Approximate values from a learned model for possibly hypothetical materials.

Calculations on Mg3CdS4 [Pmn21] with ML-r2SCAN+rVV10 (remark: without LO-TO splitting) yield a maximum zone-center phonon frequency (no LO-TO splitting) of 362 1/cm.

Calculations on Tm0.8Ta0.2O1.7/AlGaAs2 with ML-r2SCAN with hybrid band edges (remark: a learned potential made the glass; this method failed a lab check; 4f levels left out) yield a conduction band offset (Tm0.8Ta0.2O1.7 relative to AlGaAs2) of 1.2 eV.

Calculations on Sb3Pd on Al2O3 with ML-r²SCAN (remark: a learned potential made the glass; this method failed a lab check) yield an EWF of 4.7 eV.

With ML-r²SCAN, we obtain for Lu3Nb on amorphous HfSiO4 with 4.5 O/nm² between them (remark: a learned potential made the glass; this method failed a lab check) an EWF of 3.7 eV.

With ML-r²SCAN, we obtain for MoNb7Y8C16 [P-1, #2] a B_0 of 201 GPa.

Calculations on amorphous Si28.4La12.7Ta2.6O3.9N52.3 with ML-r2SCAN+rVV10 (remark: a learned potential made the glass) yield a gravimetric density of 4.8 g cm⁻³.

With ML-r²SCAN, we obtain for the (100) surface of Rb2NaSbO4 [P4/mmm] a VBM depth below vacuum of 3.7 eV.

With ML-r²SCAN, we obtain for amorphous In/W-doped SnO2 (11 cation % In and 10 cation % W) (remark: a learned potential made the glass) a static dielectric constant of 15.

With ML-r2SCAN+rVV10, we obtain for amorphous Ti/Ta/Ba-doped PbO (7 cation % Ti, 4 cation % Ta and 3 cation % Ba) (remark: a learned potential made the glass) a modulus of elasticity of 32 GPa.

With ML-r2SCAN with HSE06's shift, we obtain for amorphous Al37.2Sc6.6O37.7N18.6 (remark: a learned potential made the glass; this method failed a lab check) a predicted Tauc band gap of 4.6 eV.

With ML-r2SCAN+rVV10, we obtain for a neutral vacancy on the Te sublattice in CuYCaSrTeSe3 [Cmc2_1, #36] (tellurium-rich environment) a formation energy of 3.9 eV.

Calculations on a-SiO2/(P,Eu)O_x/a-HfO2 (P:Eu = 75:25 in the interlayer) with ML-r²SCAN (remark: a learned potential made the glass; this method failed a lab check; the HfO2 is largely crystalline) yield a ΔV_T of -0.47 V.